Machine-learning estimates, not calculations

Crystal	Symmetry	System	Method	Remark	Result
monoclinic HfO2	-	Mn-on-Hf substitution and the N_i defect side by side	ML-HSE06	shallow levels aren't counted	thermodynamic charge transition level (-2/-3) from the valence band 3.53 eV
zinc-blende GaAs	-	nearest-neighbor pair of silicon replacing an arsenic atom and aluminum on the gallium site	ML-estimated HSE06	shallow levels aren't counted	ε(0/-1) − E_V 0.01 eV
3C-SiC	F-43m	Be_C substitution next to tellurium replacing a carbon atom	surrogate HSE06	-	neutral-state association energy 4.14 eV
SnO	P4/nmm	interstitial C diffusion, tetragonal, charge +2	ML-HSE06	-	diffusion barrier 1.16 eV
cubic Y2O3	Ia-3	substitutional Cu on the Y site and Ag occupying one Y site on neighbouring sites	surrogate HSE06	-	reaction energy gain for Ag_Y(-1) + Cu_Y(0) → Ag_Y–Cu_Y(-1) 1.09 eV
ZnSe	-	In_int with charge +1, zinc-blende	ML-HSE06	-	rate-limiting migration barrier 0.95 eV
rutile SnO2	-	Al substituting for Sn next to Cu on the Sn sublattice	ML-estimated HSE06	shallow levels aren't counted	ε(0/-1) − E_V 1.11 eV
C	Fd-3m	first-neighbour pair formed by an interstitial H atom and one P atom in place of a host C atom	ML-HSE06	shallow levels aren't counted	+2/+1 thermodynamic level (from VBM) 0.53 eV